Estimates for ideal, clean interfaces

estimated r²SCAN+rVV10 run on Mo (110)/hexagonal CdS (10-10) stack (remark: this method failed a lab check: work of separation) finished: interfacial work of separation = 2.05 J m⁻²
estimated r²SCAN+rVV10 run on Cr (111)/Bi2Se3O10 (100) stack (remark: this method failed a lab check: work of separation) finished: interfacial work of separation = 4.25 J m⁻²
estimated r²SCAN+rVV10 run on SrHg (100)/Rh2S3 (100) stack (remark: this method failed a lab check: work of separation) finished: interfacial work of separation = 2.71 J m⁻²
estimated r²SCAN+rVV10 run on Pt2Si (100)/TaIr3 (100) stack finished: interfacial work of separation = 4.61 J m⁻²
estimated r²SCAN+rVV10 run on Mo2N (001)/SrF2 (110) stack (remark: this method failed a lab check: work of separation) finished: interfacial work of separation = 0.77 J m⁻²
estimated r²SCAN+rVV10 run on Ag (110)/Cu3Al (021) stack finished: interfacial work of separation = 2.62 J m⁻²
estimated r²SCAN+rVV10 run on ThTe (110)/ZnO (10-10) stack (remark: this method failed a lab check: work of separation) finished: interfacial work of separation = 2.06 J m⁻²
estimated r²SCAN+rVV10 run on trigonal SiO2 (10-10)/BaMg2Sb2 (0001) stack finished: interfacial work of separation = 2.02 J m⁻²